Estimates for ideal, clean interfaces

| crystal | method | remark | work of separation [J/m²] |
|---|---|---|---|
| Al(001)/LaGaO3(100) (orthorhombic perovskite structure) | surrogate r2SCAN+rVV10 | this method failed a lab check: a work of adhesion's change between two substrates | 1.6 |
| SrN6(011) [Fddd] on top of RbTmS2(10-14) [R-3m] | surrogate r2SCAN+rVV10 | - | 0.4 |
| GaN(10-10) [P6_3mc] on top of BaSb2O6(10-11) [P-31m] | surrogate r2SCAN+rVV10 | - | 2 |
| YSb(100) [Fm-3m] on top of NbRu(101) [P4/mmm] | surrogate r2SCAN+rVV10 | - | 2.4 |
| Fd-3m SrPd2(100) on P-6m2 LiPd(10-10) | surrogate r2SCAN+rVV10 | - | 2.4 |
| Ru7B3(11-20) [P6_3mc] on top of KBr(110) [Fm-3m] | surrogate r2SCAN+rVV10 | this method failed a lab check: work of separation | 0.8 |
| F-43m InAs(100) on Fm-3m NiO(100) | surrogate r2SCAN+rVV10 | - | 1 |
| CoSi(100) [P2_13] on top of DyH2(111) [Fm-3m] | surrogate r2SCAN+rVV10 | - | 2.5 |
| HfSi(001) [Pnma] on top of YGa2(11-20) [P6/mmm] | surrogate r2SCAN+rVV10 | - | 2.1 |
| LuIr2(100) [Fd-3m] on top of YSi(010) [Cmcm] | surrogate r2SCAN+rVV10 | - | 3 |
| Ir2P(100) [Fm-3m] on top of Tc(0001) [P6_3/mmc] | surrogate r2SCAN+rVV10 | - | 5.7 |
| Ta2AlC(0001) [P6_3/mmc] on top of La4Ti3O12(01-12) [R-3] | surrogate r2SCAN+rVV10 | this method failed a lab check: work of separation | 1.7 |
| LiAlGe(110) [F-43m] on top of PbSe(100) [Fm-3m] | surrogate r2SCAN+rVV10 | - | 0.7 |
| RuP2(101) [Pnnm] on top of NdOCl(001) [P4/nmm] | surrogate r2SCAN+rVV10 | - | 0.6 |
| PtAl(100) [P2_13] on top of Pd4Se(100) [P-42_1c] | surrogate r2SCAN+rVV10 | - | 3.3 |
| YSi2(10-10) [P6/mmm] on top of RbAu(100) [Pm-3m] | surrogate r2SCAN+rVV10 | this method failed a lab check: work of separation | 1.4 |